These calculated values have been blurred a little, so none is exact

{"compound": "zinc-blende InP", "system": "interstitial Pt atoms with charge 0", "method": "approximate HSE06", "migration barrier (in all three dimensions) [eV]": 0.04}
{"compound": "garnet Y3Al5O12", "system": "S_O-V_O pair with charge 0", "method": "approximate r2SCAN", "remark": "At the highest saddle the closed shell isn't the lowest electronic state", "long-range migration barrier (along [1 -1 -1]) [eV]": 3.58}
{"compound": "monoclinic HfO2", "system": "N on the O site next to a H atom at an interstitial site", "method": "approximate HSE06", "energy gain upon N_O(-1) + H_i(-1) → N_O–H_i(-2) [eV]": -0.03}
{"compound": "α-Al2O3", "system": "N_O substitutional defect paired with the Zr-on-Al substitution at nearest-neighbour distance", "method": "approximate HSE06", "remark": "N_O–Zr_Al(+4) may not be converged; the host may rearrange around N_O–Zr_Al(+4)", "binding energy (positive if they attract) (N_O(+3) + Zr_Al(+1) → N_O–Zr_Al(+4)) [eV]": -0.69}
{"compound": "β-Ga2O3", "space_group": "C2/m", "system": "complex of S in place of one O atom and S on the O site", "method": "approximate HSE06", "remark": "S_O–S_O(+4) may not be converged; the host may rearrange around S_O–S_O(+4); S_O(+4) may not be converged; the host may rearrange around S_O(+4)", "binding energy (Fermi level at the host's own trapped hole's level) [eV]": -4.52}
{"compound": "Hf0.5Zr0.5O2 in hafnia's polar orthorhombic form, with Hf and Zr in alternate (001) planes", "system": "interstitially diffusing As with charge +5", "method": "approximate r2SCAN", "migration barrier (along [1 0 0]) [eV]": 2.82}
{"compound": "zircon-type HfSiO4", "system": "vacancy of Hf next to a vacancy of O", "method": "approximate HSE06", "CBM-referenced depth of ε(-2/-3) [eV]": 2.61}
{"compound": "alpha-quartz SiO2", "system": "complex of Al substituting for Si and a S atom occupying an O site", "method": "approximate HSE06", "remark": "Al_Si–S_O(+3) may not be converged; S_O(+2) may not be converged; the host may rearrange around S_O(+2)", "stabilization energy of the pair in Al_Si(+1) + S_O(+2) → Al_Si–S_O(+3) [eV]": 3.65}